Machine-learning estimates, not calculations

| Compound | Method | Work of separation [J/m²] |
|---|---|---|
| orthorhombic Pd2B(101)/hexagonal Zr(0001) interface | ML-r2SCAN+rVV10 | 4.09 |
| I41/a SrZnF4(001) on F-43m ZnTe(100) | ML-r2SCAN+rVV10 | 0.44 |